Estimates for ideal, clean interfaces

Crystal; Method; Remark; Work of separation (WoS) [J m-2]
tetragonal V8N(100) on top of cubic Si(100); ML-estimated r²SCAN+rVV10; this method failed a lab check: work of separation; 3.8
cubic Sr3SnO(100) on top of SiO2(001) [P41212]; ML-estimated r²SCAN+rVV10; this method failed a lab check: work of separation; 2.9